These calculated values have been blurred a little, so none is exact.

Within the approximate DFT-r2SCAN approximation, the maximum saddle-point energy of jumps in which the solute moves for Ge migration by the vacancy mechanism in Cu (Fm-3m, fcc, on Cu's site, paired with a vacancy of Cu) takes the value 0.48 eV.
Going by approximate PBE0, the charge-state transition level (2-/-) referenced to the VBM for a pair made of B replacing Si and Al replacing Si in beta-Si$_{3}$N$_{4}$ (P6$_{3}$/m, No. 176) should be 2.08 eV.
At the approximate DFT-r2SCAN level, the migration barrier for 3D diffusion for Ru migration by the interstitial mechanism in LiTaO3 (R3c, rhombohedral, charge +2) is about 2.56 eV.
Result for Te replacing Ge or Si at the interface between Ge and the Si(001) substrate (2D concentration of 1.69×10¹⁴ atoms per cm²), approximate DFT-HSE06 level, segregation energy from bulk Si: -0.01 eV.
What does approximate r²SCAN with HSE06 band edges give for the E$_{F}$ − E$_{v}$ at the interface of ScIr$_{2}$/AlGaN$_{2}$ (0001) (remark: this method failed its lab check)? about 3.35 eV.
